4H-SiC covered by amorphous Ta0.7Ge0.3O2.35 / ML-r2SCAN with hybrid band edges (remark: a learned potential made the glass; this method failed a lab check) / electron barrier height: 0.60 eV
GaN covered by amorphous Zn0.6Si0.4O1.4 / ML-r2SCAN with hybrid band edges (remark: a learned potential made the glass; this method failed a lab check) / electron barrier height: 1.45 eV